Ca2LaVO6 [P21/c]
functional: ML-r2SCAN + spin-orbit coupling
band gap Eg including spin-orbit coupling (r2SCAN): 2.12 eV

Zr4GeSiP2 [P-6m2]
functional: ML-r2SCAN
absorption cross section per particle volume (C_abs/V) for a small sphere immersed in water, 700 to 1350 nm: 5.36 μm²/μm³

In2RhAu [Amm2]
functional: ML-r2SCAN
interband part of Im ε(ω) at a photon energy of 0.5 eV: 52

orthorhombic SiS2(100) covered by orthorhombic LaAsTe(001)
functional: ML-r2SCAN+rVV10 with HSE06 band edges
conduction-band edge of LaAsTe above that of SiS2: -0.42 eV

Na3CrF8 [I4/mmm]
functional: ML-HSE06
predicted direct band gap: 2.27 eV

ThTeO [P4/nmm]
functional: ML-r2SCAN+rVV10
predicted direct band gap: 0.67 eV

Sc4CoAl [F-43m]
functional: ML-r2SCAN
bulk modulus −V(∂P/∂V): 76 GPa

La6AlSb2 [P-62m]
functional: ML-r2SCAN
interband part of Im ε(ω) at a photon energy of 1 eV: 28.5

Co3As4O6F6 [R3]
functional: ML-r2SCAN+U
electron density-of-states effective mass: 3.2 m_e

RbSrLiO4 [P21/m]
functional: ML-r2SCAN+U
DOS effective mass m*_DOS (holes): 7.2 m_e

Y2AgZn6 [P6/mmm]
functional: ML-r2SCAN
unscreened free-electron (Drude) plasma energy: 4.75 eV

MgY4Al [C2/c]
functional: ML-r2SCAN
interband part of Im ε(ω) at a photon energy of 1.5 eV: 20.5

BaRh2(As2O7)2 [P2_1]
functional: ML-r2SCAN
predicted bandgap volume deformation potential αV: -2.54 eV

Cu4NiSi2S7 [P1]
functional: ML-r2SCAN
elastic constant C66: 46.8 GPa

ordered ScSb0.5As0.5 [R-3m]
functional: ML-r2SCAN
product of resistivity and electron mean free path along the least favourable axis: 48.5 ×10⁻¹⁶ Ω m²

CaAg5F8 [I-4]
functional: ML-r2SCAN + spin-orbit coupling
valence-band spin-splitting coefficient α: 0.1474 eV Å